Calculated results with some random noise added

Task: estimate the approximate HSE06 result for a nearest-neighbor pair of yttrium in place of one hafnium atom and substitutional lanthanum on the zirconium sublattice in Hf0.5Zr0.5O2 in hafnia's polar orthorhombic form, with Hf and Zr in alternate (001) planes (remark: the host may rearrange around La_Zr–Y_Hf(+2); the host may rearrange around La_Zr–Y_Hf(+1)).
Answer: ε(+2/+1) − E_V -0.1 eV

Q: What does approximate HSE06 give for the 1NN complex of substitutional P on the Si site with substitutional S on the C site in 4H-SiC?
A: The transition level for +2/+1 relative to the VBM is 1.64 eV.

Q: What does approximate HSE06 give for a complex of a vacancy on the Zn sublattice and one H atom in an interstitial position at nearest-neighbour separation in zincite (ZnO)?
A: The defect-pair binding energy for v_Zn(-1) + H_i(+1) → v_Zn–H_i(0) is 2.95 eV.

Q: What does approximate HSE06 give for Al on the Si site paired with an Al_Si substitution in α-quartz SiO2 in P3221?
A: The +1/0 level relative to the VBM is 0.46 eV.

Q: What does approximate HSE06 give for F substituting for O next to a La atom occupying an Al site in α-Al2O3 in R-3c?
A: The complex binding energy for total charge -1 is 1.9 eV.

Task: estimate the approximate HSE06 result for a nearest-neighbor pair of Te at a Si site and an Al atom occupying a Si site in c-Si.
Answer: fixed-charge binding energy for Al_Si(-1) + Te_Si(+2) → Al_Si–Te_Si(+1) 0.86 eV

Q: What does approximate r2SCAN give for Ni_int, q = +2 in garnet Y3Al5O12 (unpaired electrons: 2)?
A: The migration barrier (in all three dimensions) is 0.93 eV.

Task: estimate the approximate HSE06 result for a complex of the Ge-on-Ga substitution and Zn substituting for Ga at nearest-neighbour separation in wurtzite GaN.
Answer: binding energy (attraction positive) for Ge_Ga(+1) + Zn_Ga(-1) → Ge_Ga–Zn_Ga(0) 0.67 eV

Q: What does approximate r2SCAN give for interstitial Ni atoms [0] in bixbyite Y2O3?
A: The hopping barrier for long-range diffusion (in all three dimensions) is 1.1 eV.

Q: What does approximate HSE06 give for N on Se's site next to P on Se's site in 2H-WSe2 in P63/mmc?
A: The neutral complex dissociation energy is 0.18 eV.

Q: What does approximate HSE06 give for Ba on Hf's site next to Sc on Hf's site in monoclinic HfO2 (remark: the host may rearrange around Ba_Hf–Sc_Hf(0); the host may rearrange around Ba_Hf(0))?
A: The charge-neutral pair binding energy is 1.32 eV.

Task: estimate the approximate HSE06 result for In at a site normally held by Ga and a single In atom replacing Ga side by side in zinc-blende GaAs.
Answer: neutral binding energy 0.02 eV

Task: estimate the approximate r2SCAN result for O migration by the vacancy mechanism in TiC in Fm-3m (rock-salt, on C's site, paired with a vacancy of C).
Answer: kinetic barrier to long-range diffusion (in all three dimensions) 3.32 eV

Q: What does approximate HSE06 give for Si on Zr's site next to Y on Zr's site in m-ZrO2?
A: The pair binding energy (Si_Zr(0) + Y_Zr(-1) → Si_Zr–Y_Zr(-1)) is 0.62 eV.

Task: estimate the approximate HSE06 result for a complex of C in place of one Ge atom and the Ge vacancy in diamond-cubic Ge.
Answer: binding energy (attraction positive) for C_Ge(0) + v_Ge(-1) → C_Ge–v_Ge(-1) -0.19 eV

Q: What does approximate HSE06 give for substitutional O on the N sublattice in BN in F-43m?
A: The +1/-1 charge-state transition energy above the VBM is 5.24 eV.